Provenance: each value below was estimated by a machine-learned model emulating the named method, and none was calculated or measured. Some random noise has been added.

This section concerns C_Si-Se_O in zircon-type hafnium orthosilicate, whose binding energy Eb for neutral pair from neutral constituents (> 0 is attractive) in ML-estimated HSE is about 1.9 eV.
Note that the ML-estimated r²SCAN work of separation (relaxed separated slabs minus the joined interface, per unit area, with the impurity on its preferred side) for an interface holding O at an areal density of 5.9 nm^-2 between CuPd(110) and rutile-structured IrO$_{2}$(100) (remark: not checked against measurements) is about 1.5 J/m2.
The entry for CrB-structured VB(101) covered first with 4.4 atoms/nm² of Mg and then with TiN(001) (remark: this method has passed no lab check, and failed one on pairs that react) records the ML-estimated r2SCAN+rVV10 relaxed film-substrate work of separation as about 1.9 J/m2.
System: the B_i defect located at the Si(110)/Yb boundary (remark: an idealized interface); functional: ML-estimated r²SCAN; segregation energy (dopant energy at the best interface site minus that inside the semiconductor): -3.6 eV.
For substitutional magnesium on the germanium site paired with a sodium interstitial (Mg_Ge–Na_i) in zincblende SiGe (F-43m, ordered arrangement of the alloy atoms), ML-estimated HSE gives the binding energy (positive if they attract) (between neutral defects) as 1.4 eV.
Next is the vacancy-centred SbMg3V cluster in diamond cubic Si (Fd-3m) (remark: all defects neutral), where ML-estimated HSE puts the overall binding energy at 6.9 eV.
Evaluating the work of separation after relaxation for NiAl(110) on olivine-structured BeAl$_{2}$O$_{4}$(100) with Cr at 10.4 atoms per nm² trapped beneath the film (remark: not checked against measurements) with ML-estimated r²SCAN gives 1.78 J/m2.
For In(101) in contact with rock salt-structured TiN(110) across an interface containing a sheet density of 8.6e14 F atoms per cm² (remark: not checked against measurements), ML-estimated r²SCAN gives the relaxed interfacial work of separation as 0.0 J/m2.
At the ML-estimated HSE level, the binding energy (positive if they attract) (between neutral defects) for the Ba-Na pair (Ba_Si–Na_Ge) in zinc-blende SiGe (chemically ordered alloy) is 3.27 eV.
For a system consisting of an extra vanadium atom between lattice sites at the Zn/SiGe(110) interface (remark: an idealized interface), the ML-estimated r²SCAN segregation energy (minimum dopant energy over interface sites minus its energy within the semiconductor) is about -1.9 eV.
Q: What is the ML-estimated HSE binding energy (positive if they attract) (between neutral defects) for the (Bi_C + B_i) complex in 4H-CSi? A: about -0.2 eV.
Checked the ML-estimated r²SCAN interfacial segregation energy (energy at the preferred interface site, taking the semiconductor interior as zero) for the N_Si substitutional defect at the junction of RhSi (FeSi type) and Si(110) (remark: an idealized interface) and got -2.0 eV.
The entry for S occupying one Si site at the Si(001) face beneath a layer of amorphous Zr$_{0.6}$Tm$_{0.4}$O$_{1.54}$N$_{0.17}$ (remark: an idealized interface; a learned potential made the glass) records the ML-estimated r²SCAN dopant segregation energy (best interface site relative to the semiconductor interior, negative if the interface is preferred) as -2.17 eV.
The predicted segregation energy (best interface site versus semiconductor bulk, negative values favour pile-up) for interstitial Co at the plane of contact between CuSe$_{2}$ and Ge(111) (remark: an idealized interface), using ML-estimated r²SCAN, is about -2.09 eV.
ML-estimated r²SCAN puts the interface segregation energy (referenced to the dopant inside the semiconductor, negative if the best interface site attracts it) for one Ag atom in an interstitial position at the plane of contact between NbC (rock salt) and Si(001) (remark: an idealized interface) at about -2.0 eV.
Our ML-estimated HSE estimate of the E_bind (positive means attraction) for neutral pair from neutral constituents for Ba on La's site next to C on O's site in hexagonal La2O3 (P-3m1) is -0.31 eV.
Question: For an interface holding N at a dose of 7.0e14 cm^-2 between In(101) and ZrO$_{2}$(101) (tetragonal zirconia type) (remark: this method failed a lab check: a work of adhesion's change between two substrates), what is the relaxed separation work in ML-estimated r2SCAN+rVV10? Answer: 0.52 J/m2.
ML-estimated HSE puts the complex binding energy (positive = bound) for neutral defects for copper in an interstitial position adjacent to manganese in an interstitial position (Cu_i–Mn_i) in zinc-blende Si0.5Ge0.5 (#216, ordered mixed crystal) at about 0.1 eV.
